Learned estimates of DFT results.

[ML-r2SCAN meta-GGA] ammonium chloride (NH4Cl) (P4/nmm), (110)-oriented surface: ionization potential (IP) = 6.92 eV
[ML-r2SCAN meta-GGA] Ag4 Bi1 Cr8 In3 O32(001) (C2/m): ionization potential (IP) = 6.58 eV
[ML-r²SCAN+U] ordered W0.6Mo0.4O3(010) (Pnma): ionization potential (IP) = 8.46 eV
[ML-r2SCAN meta-GGA] BaPaTaO6 (P312), (2-1-12) surface: ionization potential (IP) = 6.44 eV